A fitted model's guesses (not first-principles results):

According to ML-r2SCAN, Co5AlB4 [Pmmm] has a bulk modulus of 260 GPa.
At the ML-r2SCAN level, the (001) face of VPd [Pmma] shows a surface energy of 1.80 J/m².
According to ML-r²SCAN+rVV10, SbInSe [P-1] has a mean lattice thermal conductivity with one isotope of each element at 300 K by the Boltzmann equation in r2SCAN of 3.00 W/(m K).
According to ML-r²SCAN+rVV10 with HSE06 band edges, the orthorhombic Gd3NbO7(100)/orthorhombic ScAlN2(010) [wurtzite (10-10)] heterointerface (remark: 4f levels left out) has a valence offset (film less substrate) of -1.80 eV.
According to ML-r²SCAN with HSE06 band edges, hydrogen in an interstitial position in Cu2GaBS4 [I-4] (in the growth that favours it most) (remark: further charges may be stable) has a formation energy with Fermi level in mid gap of 1.84 eV.
According to ML-r²SCAN on a learned potential's paths, v_Zn migration in zinc sulfide [P63mc] (ion charge: 2, path: the easiest) has a migration barrier of 1.21 eV.
At the ML-HSE06 level, Cs3AgCu2Cl8 [C2/m] shows an estimated band gap of 0.88 eV.
At the ML-r2SCAN level, the (20-21) face of Mg2V2AlC3 [P63/mmc] shows a work function of 3.84 eV.
At the ML-r2SCAN level, Mn2PtAg6 [C2/m] shows a plasma frequency of 4.92 eV.
At the ML-r²SCANh level, sodium niobate [P1] shows a static dielectric constant of 36.1.
At the ML-r²SCAN+rVV10 with HSE06 band edges level, 1L BiOBr supported on CoSi2(110) (remark: this method failed a lab check) shows an electron barrier of -0.16 eV.
According to ML-r²SCAN+rVV10, orthorhombic Co2Si(001) grown on trigonal MgI2(0001) (remark: this method failed a lab check) has a work of separation of 0.35 J/m².
At the ML-r²SCAN with hybrid band edges level, a 4H-SiC channel with an a-Y0.6Nd0.4O1.5 dielectric (remark: a learned potential made the glass; this method failed a lab check; 4f levels left out) shows an electron barrier of -0.15 eV.
At the ML-r2SCAN level, Hf2Ta4Mn2Fe3W [P3m1] shows a shear modulus of 105 GPa.
At the ML-r2SCAN level, amorphous Fe39Zr47Hf14 (remark: a learned potential made the glass) shows a density of 8.13 g/cm³.
According to ML-r2SCAN, Rh4Zn3Sb [I4/mmm] has a bulk modulus of 196 GPa.
At the ML-HSE06 level, barium zirconium borate [R-3] shows an estimated band gap of 6.11 eV.
According to ML-r2SCAN, CeZrSe4 [R-3m] has a static dielectric constant of 38.6.
According to ML-HSEsol, MgGa2C2 [P42/nmc] has an estimated band gap of 1.51 eV.
At the ML-r2SCAN level, KLu2AgMg8S12 [P1] shows a mean lattice thermal conductivity with one isotope of each element at 300 K by the Boltzmann equation in r2SCAN of 1.31 W/(m K).
According to ML-r²SCAN+rVV10, C18H20CuAs6O8 [P-1] has an estimated band gap of 1.65 eV.
At the ML-r2SCAN level, LiY2Mn2Ga2O7 [C2/m] shows a hole mass of 2.27 m_e.
At the ML-HSE06 + spin-orbit coupling level, In0.75Al0.25As0.1875P0.8125/AlAs0.625P0.375 on GaAs(110) (remark: this method failed a lab check) shows a hole barrier from the first layer into the second of 0.35 eV.
According to ML-r²SCANh, Li3HgTi4O12 [P21/m] (remark: without LO-TO splitting) has a highest zone-center phonon frequency of 860 cm⁻¹.